ML estimates for possibly hypothetical materials (not first-principles results)

ML-r²SCAN with HSE06 band edges run on ZrSeO4 (I41/amd), Se vacancy (remark: further charges may be stable) finished: acceptor ionization energy (0/-) = 1.9 eV
ML-r²SCAN+rVV10 with HSE06 band edges run on Y3TaO7(100)/BaCu2S2(001) interface finished: valence band offset E_v(Y3TaO7) − E_v(BaCu2S2) = -2.6 eV
ML-r²SCAN run on Mg2La/ZnO(000-1) contact finished: interface energy = -6.9 J m⁻²
ML-r²SCAN run on Ni(La) alloy at 850 K finished: ΔG_seg at grain boundaries = -2.2 eV
ML-r²SCAN run on terbium(III) oxide (C2/m, no. 12) finished: electronic part of the relative permittivity at the r²SCAN level = 4.2
ML-r²SCAN run on Mn3InNiMo3 (Cmcm) (remark: without LO-TO splitting) finished: highest Γ-point phonon frequency = 296 cm-1
an ML model of a dielectric-dependent hybrid + spin-orbit coupling run on Ba0.5Pb0.5ZrO3/LaScO3 on BaTiO3(001) (remark: this method failed a lab check) finished: conduction band offset E_c(LaScO3) − E_c(Ba0.5Pb0.5ZrO3) = 1.7 eV
ML-r²SCAN run on interface between crystalline Ta3Pt and a-HfO2 (remark: a learned potential made the glass; this method failed a lab check) finished: Φ_m,eff = 3.9 eV
ML-r²SCAN+rVV10 run on Co2AlSi2(01-11) on AlAs(110) (remark: this method failed a lab check) finished: separation work = 1.4 J m⁻²
ML-PBE0 run on Mg6Zn4Si3Ge2O20 (R3m) finished: formation enthalpy = -2.4 eV/atom
ML-HSE06 run on HfTc2O6 (P-6m2) finished: estimated band-gap energy = 2.5 eV
ML-r²SCAN run on CaF6GaNa(30-32) surface (P321, no. 150) finished: surface energy γ = 0.6 J m⁻²
ML-r²SCAN+rVV10 with HSE06 band edges run on VN(100) contact to monolayer PtTe2 (remark: this method failed a lab check) finished: n-type Schottky barrier = 0.5 eV
ML-r²SCAN+rVV10 with HSE06 band edges run on Cmcm TlI(001) on Cmc21 Bi2GeO5(100) finished: valence band offset E_v(TlI) − E_v(Bi2GeO5) = 1.9 eV
ML-r²SCAN run on Pr2Ni5B4 (C2/m) finished: plasma frequency = 2.8 eV
ML-r²SCAN run on face-centered cubic silver, dilute limit of Sr doping finished: dissolution energy from the elemental solute = 0.2 eV